Predictions of a model fitted to DFT for possibly hypothetical materials.

[ML-r²SCAN] RuIr2O7 [Immm], (001)-oriented surface: electron work function = 6.3 eV
[ML-r²SCAN] Fe2Ir3 [I4/mmm] (remark: without LO-TO splitting): highest optical phonon frequency at Γ = 238 cm-1